Surrogate-model predictions

With estimated HSE06 hybrid DFT, we obtain for Zn on Ca's site next to interstitial Cl in CaF2 [Fm-3m] an Eb for (Zn_Ca–Clᵢ) (q = +1) formed from Zn_Ca (q = 0) + Clᵢ (q = +1) (energy cost of separating the pair) of 0.76 eV.
Calculations on the complex formed by substitutional Si on the Al site and N at an interstitial site in alpha-aluminum(III) oxide [R-3c] with surrogate HSE06 hybrid DFT yield an Eb for (Si_Al–Nᵢ) (q = +1) formed from Si_Al (q = +1) + Nᵢ (q = 0) (energy cost of separating the pair) of 0.27 eV.
Calculations on the complex formed by substitutional Ga on the Si site and substitutional Sc on the Si site in alpha-quartz silicon(IV) oxide with surrogate HSE06 hybrid DFT yield an Eb for (Ga_Si–Sc_Si) (q = -1) formed from Ga_Si (q = -1) + Sc_Si (q = 0) (energy cost of separating the pair) of 0.66 eV.
With ML-predicted HSE06 hybrid DFT, we obtain for Br on N's site next to Zr on Al's site in wurtzite AlN [P63mc] an Eb for neutral defects (energy cost of separating the pair) of 1.08 eV.
With ML-predicted HSE06 hybrid DFT, we obtain for the complex formed by substitutional F on the O site and substitutional La on the In site in bixbyite diindium trioxide an Eb for neutral defects (energy cost of separating the pair) of 0.16 eV.
Calculations on the complex formed by substitutional Sb on the Sn site and Li at an interstitial site in rutile tin(IV) oxide with surrogate HSE06 hybrid DFT yield an Eb for (Sb_Sn–Liᵢ) (q = +2) formed from Sb_Sn (q = +1) + Liᵢ (q = +1) (energy cost of separating the pair) of -0.37 eV.
With ML-estimated HSE06 hybrid DFT, we obtain for the complex formed by substitutional Li on the Mg site and C at an interstitial site in magnesium monoxide (MgO) an Eb for neutral defects (energy cost of separating the pair) of 4.25 eV.
With ML-estimated HSE06 hybrid DFT, we obtain for the complex formed by Cl at an interstitial site and vanadium at an interstitial site in cadmium(II) telluride (CdTe) an Eb for Fermi level at the valence band maximum (energy cost of separating the pair) of -0.2 eV.
With estimated HSE06 hybrid DFT, we obtain for the complex formed by substitutional Si on the Zn site and substitutional Zr on the Zn site in zinc monoxide (ZnO) an Eb for neutral defects (energy cost of separating the pair) of -0.87 eV.
With estimated HSE06 hybrid DFT, we obtain for F on O's site next to Mo on Ga's site in beta-Ga2O3 [C2/m] an Eb for neutral defects (energy cost of separating the pair) of 0.07 eV.
Calculations on the complex formed by substitutional B on the C site and substitutional Sb on the Si site in 4H-carborundum with surrogate HSE06 hybrid DFT yield an Eb for (B_C–Sb_Si) (q = +1) formed from B_C (q = 0) + Sb_Si (q = +1) (energy cost of separating the pair) of 0.6 eV.
With ML-estimated HSE06 hybrid DFT, we obtain for Ge on Ga's site next to Zr on Ga's site in wurtzite GaN [P63mc] an Eb for (Ge_Ga–Zr_Ga) (q = +1) formed from Ge_Ga (q = +1) + Zr_Ga (q = +1) + e⁻ (energy cost of separating the pair) of -0.38 eV.
Calculations on the complex formed by substitutional Ag on the Zn site and substitutional Al on the Zn site in zinc telluride (ZnTe) with ML-estimated HSE06 hybrid DFT yield an Eb for (Ag_Zn–Al_Zn) (q = +1) formed from Ag_Zn (q = 0) + Al_Zn (q = +1) (energy cost of separating the pair) of 0.14 eV.
With estimated HSE06 hybrid DFT, we obtain for the complex formed by substitutional Li on the W site and substitutional Na on the W site in 2H-tungsten(IV) selenide [P6₃/mmc] an Eb for neutral defects (energy cost of separating the pair) of 2.35 eV.
Calculations on Ag on Hf's site next to a vacancy of Hf in monoclinic HfO2 [P21/c] with ML-HSE06 hybrid DFT yield an Eb for Fermi level at the conduction band minimum (energy cost of separating the pair) of -1.51 eV.
Calculations on Mn on Hf's site next to interstitial H in HfZrO4 [Pc] (an ordered alloy) with ML-estimated HSE06 hybrid DFT yield an Eb for (Mn_Hf–Hᵢ) (q = -2) formed from Mn_Hf (q = -3) + Hᵢ (q = +1) (energy cost of separating the pair) of 1.26 eV.
With surrogate HSE06 hybrid DFT, we obtain for the complex formed by substitutional B on the Zn site and a Zn interstitial in zinc monoselenide (ZnSe) an Eb for (B_Zn–Znᵢ) (q = +1) formed from B_Zn (q = +1) + Znᵢ (q = 0) (energy cost of separating the pair) of 1.43 eV.
With ML-predicted HSE06 hybrid DFT, we obtain for the complex formed by Fe at an interstitial site and Mn at an interstitial site in gallium monoarsenide (GaAs) an Eb for (Feᵢ–Mnᵢ) (q = +1) formed from Feᵢ (q = 0) + Mnᵢ (q = +1) (energy cost of separating the pair) of 0.47 eV.
With ML-estimated HSE06 hybrid DFT, we obtain for the complex formed by substitutional Ca on the Si site and substitutional Zr on the Si site in beta-trisilicon tetranitride an Eb for (Ca_Si–Zr_Si) (q = -1) formed from Ca_Si (q = -1) + Zr_Si (q = 0) (energy cost of separating the pair) of 0.3 eV.
Calculations on the complex formed by substitutional Al on the Si site and substitutional Zn on the Hf site in hafnon (hafnium(IV) silicate) with estimated HSE06 hybrid DFT yield an Eb for Fermi level in the middle of the gap (energy cost of separating the pair) of -0.6 eV.
Calculations on the complex formed by substitutional C on the As site and substitutional Se on the As site in aluminium arsenide (AlAs) with ML-HSE06 hybrid DFT yield an Eb for (C_As–Se_As) (q = 0) formed from C_As (q = -1) + Se_As (q = +1) (energy cost of separating the pair) of 0.38 eV.
With ML-HSE06 hybrid DFT, we obtain for the complex formed by substitutional As on the N site and a Si vacancy in sinoite (disilicon dinitride oxide) an Eb for neutral defects (energy cost of separating the pair) of 5.32 eV.
Calculations on the complex formed by substitutional Be on the Zr site and substitutional In on the Zr site in monoclinic zirconium(IV) oxide with surrogate HSE06 hybrid DFT yield an Eb for (Be_Zr–In_Zr) (q = +1) formed from Be_Zr (q = +1) + In_Zr (q = 0) (energy cost of separating the pair) of 1.15 eV.
With surrogate HSE06 hybrid DFT, we obtain for the complex formed by substitutional Cu on the Ge site and substitutional Ti on the Ge site in α-quartz germanium(IV) oxide [P3₁21] an Eb for (Cu_Ge–Ti_Ge) (q = -1) formed from Cu_Ge (q = -1) + Ti_Ge (q = 0) (energy cost of separating the pair) of 0.46 eV.
With surrogate HSE06 hybrid DFT, we obtain for the complex formed by substitutional Ge on the Sr site and substitutional La on the Sr site in antiferrodistortive strontium titanium trioxide an Eb for (Ge_Sr–La_Sr) (q = +3) formed from Ge_Sr (q = +2) + La_Sr (q = +1) (energy cost of separating the pair) of -0.03 eV.
With ML-predicted HSE06 hybrid DFT, we obtain for the complex formed by substitutional Ge on the Be site and a Be interstitial in wurtzite beryllium monoxide an Eb for (Ge_Be–Beᵢ) (q = -1) formed from Ge_Be (q = -1) + Beᵢ (q = 0) (energy cost of separating the pair) of 3.51 eV.
With estimated HSE06 hybrid DFT, we obtain for the complex formed by substitutional Be on the Y site and an O vacancy in cubic yttrium sesquioxide [Ia-3] an Eb for (Be_Y–V_O) (q = -1) formed from Be_Y (q = -1) + V_O (q = 0) (energy cost of separating the pair) of 0.46 eV.
Calculations on the complex formed by substitutional B on the Ga site and substitutional Hf on the In site in monoclinic indium gallium zinc oxide (InGaZnO₄) [P2/m] (alloy in an ordered configuration) with ML-HSE06 hybrid DFT yield an Eb for (B_Ga–Hf_In) (q = +2) formed from B_Ga (q = +1) + Hf_In (q = +1) (energy cost of separating the pair) of -0.14 eV.
Calculations on the complex formed by Cr at an interstitial site and Fe at an interstitial site in elemental silicon (Si) with ML-estimated HSE06 hybrid DFT yield an Eb for neutral defects (energy cost of separating the pair) of 0.56 eV.
Calculations on S on Ge's site next to interstitial O in diamond-cubic Ge [Fd-3m] with surrogate HSE06 hybrid DFT yield an Eb for neutral defects (energy cost of separating the pair) of 0.62 eV.
Calculations on the complex formed by As on a lattice site and Cu on a lattice site in cubic diamond (carbon) with ML-HSE06 hybrid DFT yield an Eb for (As_C–Cu_C) (q = 0) formed from As_C (q = +1) + Cu_C (q = -1) (energy cost of separating the pair) of 3.1 eV.
Calculations on the complex formed by Cu at an interstitial site and Ni at an interstitial site in zinc blende boron nitride with ML-predicted HSE06 hybrid DFT yield an Eb for neutral defects (energy cost of separating the pair) of 1.44 eV.